{"formula": "La4Th4Co2C5", "sg": "P1, triclinic", "xc": "ML-r2SCAN", "plasma frequency ωp [eV]": 1.57}
{"formula": "Ga4Co2O9", "sg": "P-3c1, trigonal", "xc": "ML-HSE06", "predicted VBM–CBM gap [eV]": 4.11}
{"formula": "PtCu2Zn4", "sg": "I4/mmm, tetragonal", "xc": "ML-r2SCAN", "shear modulus [GPa]": 47.9}
{"formula": "HfW2–6H-SiC(0001) interface", "xc": "ML-r²SCAN with HSE06 band edges", "remark": "this method failed a lab check", "electron injection barrier [eV]": 0.86}
{"formula": "yttrium platinum bismuth", "sg": "F-43m, cubic", "xc": "ML-r²SCAN, quasi-harmonic to first order", "αV/3 at room temperature (r2SCAN) [×10⁻⁶ K⁻¹]": 10.4}
{"formula": "Nb3Mg2Sn", "sg": "P4_132, cubic", "xc": "ML-r2SCAN", "B0 [GPa]": 124}
{"formula": "Ca2U2O7", "sg": "Imma, orthorhombic", "case": "Cr substitutional on U (Cr_U)", "xc": "ML-HSE06", "remark": "further charges may be stable", "(+/0) donor level above the valence band [eV]": 0.77}
{"formula": "Y2Zn5", "sg": "C2/m", "case": "(241) surface", "xc": "ML-r2SCAN", "E_surf [J m-2]": 1.25}
{"formula": "CoMn gate electrode on HfO2", "xc": "ML-r2SCAN", "remark": "a learned potential made the glass", "unrelaxed work of separation [J m-2]": 2.35}
{"formula": "Ca2Zn3Ge", "sg": "Fmmm, orthorhombic", "xc": "ML-r2SCAN", "predicted VBM–CBM gap [eV]": 0.00}
{"formula": "Al(111) deposited on TaC(110) (rock salt type)", "xc": "ML-r²SCAN+rVV10", "remark": "this method failed a lab check", "work of separation [J m-2]": 3.63}
{"formula": "Li3V2PN6", "sg": "P6_3, hexagonal", "case": "neutral missing N atom (Va_N), nitrogen chemical potential at its upper limit", "xc": "ML-r2SCAN", "E_f [eV]": 2.10}
{"formula": "Sr2Ag3Zn4Al", "sg": "P-4m2, tetragonal", "xc": "ML-r2SCAN", "shear modulus [GPa]": 14.5}
{"formula": "ordered Ba0.25Sr0.75Ag", "sg": "Pm, monoclinic", "xc": "ML-r2SCAN", "plasma frequency ωp [eV]": 3.09}
{"formula": "Zr2W", "sg": "C2/m, monoclinic", "xc": "ML-r2SCAN", "predicted VBM–CBM gap [eV]": 0.00}
{"formula": "Ti6MnNb18Cu3Sb8", "sg": "Pmmn, orthorhombic", "xc": "ML-r2SCAN", "plasma frequency ωp [eV]": 2.14}
{"formula": "palladium", "sg": "Fm-3m, cubic", "case": "isolated Sc solute atom", "xc": "ML-r2SCAN", "solution enthalpy referenced to the pure solute element [eV]": -3.69}
{"formula": "Ba2NbCoO6", "sg": "Fm-3m, cubic", "case": "Ba vacancy hopping, ion charge: 2, path: the easiest", "xc": "ML-HSE06 on a learned potential's paths", "Em [eV]": 4.57}
{"formula": "CsBeSb", "sg": "I4/mmm, tetragonal", "xc": "ML-r²SCAN+rVV10", "B0 [GPa]": 21.7}
{"formula": "BiGdO4", "sg": "Cmcm, orthorhombic", "case": "neutral missing O atom (v_O), oxygen chemical potential at its upper limit", "xc": "ML-r2SCAN", "E_f [eV]": 1.28}
{"formula": "FeSnAsP", "sg": "P2_1/m, monoclinic", "xc": "ML-r2SCAN", "B0 [GPa]": 68}
{"formula": "Sc4PtCu3(110)", "sg": "P4/mmm, tetragonal", "xc": "ML-r2SCAN", "electron work function [eV]": 3.57}
{"formula": "Hf2Ir5Fe2Al", "sg": "P4/m, tetragonal", "xc": "ML-r²SCAN, quasi-harmonic to first order", "αV/3 at room temperature (r2SCAN) [×10⁻⁶ K⁻¹]": 7.4}
{"formula": "melt-quenched amorphous Ta0.46Al0.27La0.27O1.653N0.204", "xc": "ML-r2SCAN", "remark": "a learned potential made the glass", "zero-frequency dielectric constant": 18.6}
{"formula": "AlGaAs2 channel with a Hf0.6In0.4O1.8 dielectric", "xc": "ML-r²SCAN with hybrid band edges, after melting in r²SCAN", "remark": "this method failed a lab check", "conduction-band offset ΔEc (insulator minus the semiconductor) [eV]": -0.18}
{"formula": "ScHfTe4", "sg": "Cmc21", "case": "(010) surface", "xc": "ML-RPBE", "RPBE Ead(OH) [eV]": 0.64}
{"formula": "ZnCuFe4O8", "sg": "F-43m, cubic", "xc": "ML-r2SCAN", "ΔEf [eV atom⁻¹]": -1.52}
{"formula": "amorphous Si49Zr47Ca4 oxynitride with 58% N", "xc": "ML-r²SCAN+rVV10", "remark": "a learned potential made the glass", "density ρ [g/cc]": 4.26}
{"formula": "cubic C(100) with a MnPd(001) overlayer, lattice match 2", "xc": "ML-r²SCAN+rVV10", "remark": "this method failed a lab check", "work of separation [J m-2]": 4.24}
{"formula": "Mg2InAlS4", "sg": "I-42m", "xc": "ML-r2SCAN", "direction-averaged phonon thermal conductivity of the isotopically pure crystal at room temperature from the Boltzmann transport equation with r2SCAN [W/(m·K)]": 2.39}
{"formula": "Er3AlC", "sg": "Pm-3m", "xc": "ML-r2SCAN", "ρ(300 K) [μΩ cm]": 64}
{"formula": "ScCuAl5", "sg": "P4/mmm, tetragonal", "xc": "ML-r2SCAN", "r2SCAN plasma frequency [eV]": 5.44}